Task: estimate the ML-r²SCAN result for Zr2Na4Al3N3 (space group C2/c).
Answer: unscreened plasma frequency 3.0 eV

Task: estimate the ML-r2SCAN+rVV10 result for orthorhombic Nb<sub>3</sub>B<sub>4</sub>(001) on a tetragonal Au(110) substrate (remark: this method failed a lab check).
Answer: ideal work of separation 3.7 J/m2

Task: estimate the ML-r2SCAN+rVV10 result for Ba<sub>4</sub>H<sub>5</sub>LaN<sub>2</sub>O<sub>7</sub>Se (space group P2<sub>1</sub>/c).
Answer: conduction-band effective mass 1.7 m_e

Q: What does ML-r2SCAN+rVV10 with HSE06 band edges give for a rhombohedral PtCoO<sub>2</sub>(11-20) contact on trigonal SiO<sub>2</sub>(10-10) (remark: this method failed a lab check)?
A: The electron barrier height is 4.3 eV.

Task: estimate the ML-r²SCAN result for In<sub>4</sub>Mo<sub>3</sub>Co(0001) surface (space group R-3m).
Answer: work function φ 4.3 eV

Q: What does ML-r²SCAN give for LiHoCdP2 (space group Pnma, no. 62) (remark: without LO-TO splitting)?
A: The highest optical phonon frequency at Γ is 401 cm-1.

Task: estimate the ML-r2SCAN on a learned potential's paths result for V<sub>H</sub> migration in Cs<sub>2</sub>RbYH<sub>5</sub>F (space group I4mm) (ion charge: 2, path: the easiest).
Answer: activation energy for migration 0.6 eV

Task: estimate the ML-HSE result for a F<sub>O</sub> center in Zn<sub>2</sub>AlO<sub>2</sub>N (space group Cmc2<sub>1</sub>) (remark: further charges may be stable).
Answer: (+1/0) defect level above the top of the valence band 3.3 eV

Q: What does ML-r²SCAN give for SrTi3O7 (space group Pnma)?
A: The conduction-band effective mass is 2.5 m_e.

Task: estimate the ML-r2SCAN with HSE06 band edges result for a Cu<sub>Mg</sub> center in MgCN<sub>2</sub> (space group R-3m) (in the growth that favours it most) (remark: further charges may be stable).
Answer: midgap formation energy 3.4 eV

Q: What does ML-HSEsol give for AgCu<sub>7</sub>In<sub>8</sub>Te<sub>16</sub> (space group I-4)?
A: The estimated band gap is 0.9 eV.

Task: estimate the ML-HSE result for Pr<sub>2</sub>O<sub>2</sub>(TiN<sub>2</sub>) (space group P-3m1).
Answer: ion-clamped dielectric constant 6.9

Q: What does ML-r2SCAN, quasi-harmonic to first order give for NaY<sub>4</sub>Ga<sub>3</sub>C<sub>2</sub>N<sub>10</sub> (space group Pbcn)?
A: The average linear CTE at 300 K (r2SCAN) is 9 ×10⁻⁶ K⁻¹.

Q: What does ML-r²SCAN give for NbGaB<sub>2</sub> (space group P4/mmm)?
A: The ΔE<sub>f</sub> is -0.3 eV per atom.

Q: What does ML-r²SCAN give for MgRh<sub>2</sub>Si<sub>2</sub>(112) surface (space group P4/nmm)?
A: The work function φ is 4.5 eV.

Task: estimate the ML-r2SCAN with HSE06's shift result for non-crystalline Se<sub>71</sub>Ge<sub>16</sub>Te<sub>13</sub> (remark: a learned potential made the glass; this method failed a lab check).
Answer: estimated E<sub>Tauc</sub> 1.4 eV

Q: What does ML-r²SCAN give for Li<sub>4</sub>CrIr<sub>3</sub>O<sub>8</sub> (space group R-3m)?
A: The compression modulus is 142 GPa.

Q: What does ML-HSE give for a Hf<sub>Sc</sub> center in ScCrB<sub>4</sub> (space group Pbam) (remark: further charges may be stable)?
A: The (+1/0) defect level above the top of the valence band is 0.6 eV.

Task: estimate the ML-HSE result for MgCd<sub>3</sub>S<sub>4</sub>(011) surface (space group Pmn2<sub>1</sub>) (from the bulk band edges).
Answer: valence band maximum below the vacuum level 6.9 eV

Q: What does ML-r²SCAN give for Na<sub>2</sub>Sc<sub>6</sub>Mo<sub>3</sub>S<sub>18</sub>O<sub>2</sub> (space group P6<sub>3</sub>/mcm)?
A: The static relative permittivity is 12.

Q: What does ML-HSE06+SOC give for Al0.1875Ga0.8125N/In0.25Al0.4375Ga0.3125N on GaN(0001) (remark: this method failed a lab check)?
A: The VBM of Al<sub>0.1875</sub>Ga<sub>0.8125</sub>N relative to In<sub>0.25</sub>Al<sub>0.4375</sub>Ga<sub>0.3125</sub>N is -0.1 eV.

Q: What does ML-HSE give for Sr<sub>2</sub>FeO<sub>3</sub>Cl(001) surface (space group P4/nmm) (from the bulk band edges)?
A: The valence band maximum below the vacuum level is 6.9 eV.

Q: What does ML-r2SCAN+U give for MnCaF<sub>4</sub>(101) surface (space group P-1) (from the bulk band edges)?
A: The valence band maximum below the vacuum level is 6.2 eV.

Q: What does ML-r2SCAN with HSE06's shift give for non-crystalline Y<sub>2</sub>O<sub>3</sub>/Al<sub>2</sub>O<sub>3</sub>-doped HfO<sub>2</sub> (13.8 mol% Y<sub>2</sub>O<sub>3</sub> and 6 mol% Al<sub>2</sub>O<sub>3</sub>) (remark: a learned potential made the glass; this method failed a lab check)?
A: The estimated E<sub>Tauc</sub> is 5.5 eV.